# Surrogate-model predictions for possibly hypothetical materials

Task: estimate the ML-r2SCAN result for largely disordered Ni3Zr on amorphous HfSiO4 with 2 O/nm² between them (remark: a learned potential made the glass).
Answer: unrelaxed work of adhesion 2.5 J m-2

Task: estimate the ML-r2SCAN result for a crystalline W3ZrC4 gate electrode on amorphous SiO2 (remark: a learned potential made the glass).
Answer: unrelaxed work of adhesion 0.9 J m-2